Values estimated by a neural network for materials that may not exist (not simulated directly):

ML-r²SCAN+rVV10 with HSE06 band edges gives C2/c Y2MoO6 (010) with a P-4m2 AlInP2 (100) [zincblende (110)] overlayer, fit 2 a valence offset (film less substrate) of 2.39 eV.
ML-r²SCAN+rVV10 predicts that P63/mmc Zr(0001) on P42/mnm SnO2(100) (remark: this method failed a lab check) has a work of separation of 5.65 J/m².
ML-r²SCAN+rVV10 predicts that a neutral tellurium vacancy (V_Te) in Y5Bi4Te [Immm] (Te-rich) has a formation energy of 4.39 eV.
ML-r²SCAN and r²SCAN+rVV10 gives CsLa3F10 [Fm-3m] an electronic permittivity of 2.50.
ML-r²SCAN predicts that SrPd8Zn4(213) surface [I4/mmm] has a work function of 4.03 eV.
ML-r²SCAN+rVV10 with HSE06 band edges predicts that C2/m MnPS3 (001) with a P4_12_12 TeO2 (110) overlayer has a valence offset (film less substrate) of 0.59 eV.
ML-r²SCAN gives BaAg2SiSeS3 [Cm] a hole mass of 0.52 m_e.
ML-r²SCAN+rVV10 predicts that the Ni (001)/NaF (110) interface (remark: this method failed a lab check) has a work of separation of 0.76 J/m².
ML-r²SCAN+rVV10 with HSE06 band edges gives Pn-3m Cu2O (110) with a Pa-3 PtP2 (110) overlayer, fit 2 a valence offset (film less substrate) of 0.10 eV.
ML-r²SCAN predicts that the (121) face of gallium oxide (Ga2O3) [Pnma] has an ionization energy of 7.58 eV.
ML-r²SCAN+rVV10 gives the Al (100)/1L WSSe (S side down) junction a unrelaxed work of separation of 0.39 J/m².
ML-r²SCAN predicts that K2Pd3HfSe6 [R-3m] has a mean electron effective mass of 0.54 m_e.
ML-r²SCAN and r²SCAN+rVV10 predicts that BaSiTe3 [P2_1/c] has a static dielectric constant of 13.4.
ML-r²SCAN predicts that Al2ErBiO6 [Fm-3m] (remark: without LO-TO splitting) has a highest zone-center phonon frequency of 739 cm-1.
ML-r²SCAN predicts that MgCu5Zn2 [P4/mmm] has a bulk modulus of 122 GPa.
ML-r²SCAN predicts that the (010) surface of SrCu2Zn2 [C2/c] has a surface energy of 0.96 J/m2.